ML-r2SCAN+rVV10 with HSE06 band edges predicts that cubic PbTiO₃(100)/ReO3-type ScF₃(100) has an Ev(PbTiO₃) - Ev(ScF₃) of 3.5 eV.